{"compound": "Sr3MgPtO6", "space_group": "R-3c", "system": "H on O's site", "method": "ML-DD-RSH-CAM", "remark": "further charges may be stable", "charge-state transition level (0/+1) referenced to the VBM [eV]": 2.96}
{"compound": "ordered Mg₀.₂₅Hg₀.₇₅Se", "space_group": "P4̄3m", "system": "Hᵢ", "method": "ML-DD-RSH-CAM", "remark": "further charges may be stable", "charge-state transition level (0/+1) referenced to the VBM [eV]": 1.05}
{"compound": "β-Al₀.₂₅In₀.₅Ga₁.₂₅O₃/β-Ga₀.₇₅Al₁.₂₅O₃ heterostructure, (2̄01) orientation, at the in-plane lattice constant of β-Ga₂O₃", "method": "an ML model of a dielectric-dependent hybrid + spin-orbit coupling", "remark": "this method failed a lab check", "band offset CBM(β-Al₁.₂₅Ga₀.₇₅O₃) − CBM(β-Al₀.₂₅In₀.₅Ga₁.₂₅O₃) [eV]": 1.08}
{"compound": "LaAlIn₂SbMoS₁₀", "space_group": "P31m", "system": "(21̄1̄3)-oriented surface, from the bulk band edges", "method": "ML-r2SCAN+rVV10", "E_vac − E_VBM [eV]": 5.66}
{"compound": "ZrMnSr₄O₈", "space_group": "Cmmm", "method": "ML-r2SCAN+U", "heat of formation [eV per atom]": -3.12}
{"compound": "silicon(111)–YGa₆ interface, with S segregation", "method": "ML-r2SCAN with HSE06 band edges", "remark": "this method failed a lab check", "electron barrier height [eV]": 0.39}
{"compound": "Mg₀.₉₃₇₅Hg₀.₀₆₂₅Se/Al₀.₈₇₅In₀.₁₂₅Sb heterostructure, (001) orientation, at the in-plane lattice constant of In₀.₁₂₅Al₀.₈₇₅Sb", "method": "ML-HSE06 + spin-orbit coupling", "remark": "this method failed a lab check", "band offset VBM(Hg₀.₀₆₂₅Mg₀.₉₃₇₅Se) − VBM(In₀.₁₂₅Al₀.₈₇₅Sb) [eV]": -1.76}
{"compound": "amorphous Te₀.₃₈Zr₀.₃₆Ta₀.₁₈Al₀.₀₈O₂.₀₅", "method": "ML-r2SCAN+rVV10", "remark": "a learned potential made the glass", "modulus of elasticity in tension [GPa]": 76}
{"compound": "MnAg2Ge4Pd15Pt", "space_group": "R3m", "method": "ML-DFT (r2SCAN)", "plasma energy [eV]": 3.71}
{"compound": "BeHCl", "space_group": "P4₂/mnm", "system": "(221)-oriented surface", "method": "ML-DFT (r2SCAN)", "E_vac − E_VBM [eV]": 7.58}
{"compound": "NaNO₃", "space_group": "P2₁/m", "system": "(101̄)-oriented surface", "method": "ML-DFT (r2SCAN)", "surface formation energy [J/m²]": 0.16}
{"compound": "Mn7Al16SeO32", "space_group": "Fd-3m", "method": "ML-r2SCAN+rVV10, averaged at 300 K", "mean hole effective mass mh* [m_0]": 10.0}
{"compound": "Fe₈Sc₃Y₂SrGe₈", "space_group": "Immm", "method": "ML-DFT (r2SCAN)", "plasma energy [eV]": 1.57}
{"compound": "Ca₁₀Ge₆C₉O₄₀", "space_group": "P3", "method": "ML-HSE06 with spin-orbit coupling where it matters, over all directions", "conduction-band effective mass [m_0]": 0.79}
{"compound": "amorphous Si27Se62S11", "method": "ML-r2SCAN+rVV10", "remark": "a learned potential made the glass", "dens. [g/cm³]": 3.20}
{"compound": "amorphous Zr₀.₅₆H₀.₂₅Si₀.₁₉ (2.333 g/cm3)", "method": "ML-r2SCAN+rVV10", "remark": "a learned potential made the glass", "modulus of elasticity in tension [GPa]": 119}
{"compound": "Sr₆Y₂Si₅Mo₆C₉", "space_group": "C2/m", "system": "(001)-oriented surface", "method": "ML-DFT (r2SCAN)", "WF [eV]": 2.40}
{"compound": "Re₂SrO₈", "space_group": "P3̄m1", "method": "ML-r2SCAN+rVV10", "conduction-band effective mass [m_0]": 2.20}
{"compound": "I4₁/a zirconium germanate (001)/Fm3̄m magnesium selenide (100) junction", "method": "ML-r2SCAN+rVV10 with HSE06 band edges", "band offset VBM(ZrGeO₄) − VBM(MgSe) [eV]": -3.39}
{"compound": "AgAlO2", "space_group": "R-3m", "system": "Ga on Ag's site", "method": "ML-r2SCAN with HSE06 band edges", "remark": "further charges may be stable", "charge-state transition level (0/+1) referenced to the VBM [eV]": 1.26}
{"compound": "amorphous La₀.₅₄Hf₀.₄₃Mg₀.₀₃O₁.₇", "method": "ML-r2SCAN+rVV10", "remark": "a learned potential made the glass", "formation energy per atom (E_form) [eV per atom]": -3.73}
{"compound": "Sc₂SrO₄", "space_group": "P6₃22", "method": "ML-DFT (r2SCAN)", "conduction-band effective mass [m_0]": 1.33}
{"compound": "ScRaF₅", "space_group": "Cmcm", "method": "ML-DFT (r2SCAN)", "conduction-band effective mass [m_0]": 8.6}
{"compound": "Ba3SnGe3Se", "space_group": "Fmm2", "system": "(010) surface", "method": "ML-DFT (r2SCAN)", "surface formation energy [J/m²]": 0.38}